TiCoIrRh [Pmmm] by ML-DFT-r2SCAN -> elastic tensor component C11 326 GPa
Zr₅GeSn₃ [P6₃/mcm, #193] by ML-DFT-r2SCAN -> transverse contraction ratio 0.23